formula; space group; system; method; remark; (0/+) defect level above the top of the valence band [eV]
Ba₂ZnN₂; I4/mmm; Fe_{N}; ML-hybrid DFT (HSE06); further charges may be stable; 0.92